Approximate values: calculated results with some random noise added.

For a system consisting of the Ru (10-11) GB + 2 C (interstitial, sites 1 and 2), the approximate LDA (VASP, on a learned potential's structure, mesh ang: 32) GB segregation energy E_seg per defect is about -0.7 eV.
The approximate r²SCAN result for the GB segregation energy E_seg per defect of a (10-13) grain boundary in Ru, second form, with S for its tight atom is about -1.8 eV.
In the approximate r²SCAN description of the Mo Σ5(310) GB with O substituting for Mo at the expanded site, the GB segregation energy E_seg per defect is about -1.5 eV.
For a system consisting of a Σ9(221) copper grain boundary with carbon in interstice 1, oxygen substituted at the spacious site and sulfur substituted at the tight site, the approximate r2SCAN (VASP, on a learned potential's structure, coarse mesh) GB segregation energy E_seg per defect is about -0.9 eV.
The approximate r²SCAN value of the GB segregation energy E_seg per defect for a Σ9(114) grain boundary in Mo with O for its roomy atom is about -2.60 eV.
The short answer is that the approximate r²SCAN GB segregation energy E_seg per defect for a Σ13(320) Cu grain boundary with S substituted at the tight site is about -0.72 eV.
At the approximate r²SCAN level, the GB segregation energy E_seg per defect for the Cu Σ5(310) GB with three O interstitials (sites 1, 2 and 3) is about -1.1 eV.
The approximate r2SCAN (Ansatz, on a learned potential's structure, mesh ang: 32) GB segregation energy E_seg per defect for the Cu Σ17(530) GB with interstitial C at site 1 is about -0.5 eV.
Estimated GB segregation energy E_seg per defect for a 3-fold supercell of the tungsten Σ3(112) grain boundary with fluorine and silicon at interstitial positions 1 and 3, respectively, and sulfur replacing the compressed host atom (approximate r²SCAN): about -0.28 eV.
The approximate r2SCAN (Ansatz, relaxing) number for the GB segregation energy E_seg per defect of a Σ13(320) grain boundary in Mo with S for its roomy atom and S for its tight atom is about -2.25 eV.
The GB segregation energy E_seg per defect obtained with approximate r2SCAN (Ansatz, relaxing) for the cobalt Σ5(310) boundary with an interstitial carbon impurity at site #1 is -0.96 eV.
With exchange and correlation described by approximate r2SCAN (Ansatz, relaxing), the GB segregation energy E_seg per defect for a Σ3(111) grain boundary in W with its roomy atom taken out and its tight atom taken out is about -3.18 eV.
Our approximate r2SCAN (Ansatz, on a learned potential's structure, coarse mesh) estimate of the GB segregation energy E_seg per defect for the second variant of the Σ11(332) rhodium grain boundary with carbon in interstice 1, hydrogen in interstice 2, the host atom at the large-volume site replaced by sulfur and the one at the small-volume site by carbon is about 0.1 eV.
Applied to a Σ5(310) grain boundary in Cu with S in hole 1, in a 2-fold cell, approximate r²SCAN gives the GB segregation energy E_seg per defect as -0.58 eV.
In approximate r2SCAN (Ansatz, relaxing), the GB segregation energy E_seg per defect associated with the Ru (10-13) grain boundary (structure 2) with vacancies at the loose and tight sites in a 2-fold supercell is -1.08 eV.
Within the approximate r²SCAN approximation, the GB segregation energy E_seg per defect for the Rh Σ5(210) GB with Cl substituting for Rh at the expanded site takes the value -2.06 eV.
For reference, the approximate r²SCAN GB segregation energy E_seg per defect for a Σ7(123) grain boundary in Rh with O at interstitial site 2 is -1.0 eV.
Property: GB segregation energy E_seg per defect; system: a Σ11(113) grain boundary in Rh with substitutional P at the loose site; approximate r2SCAN (VASP, on a learned potential's structure, coarse mesh) value: -1.23 eV.
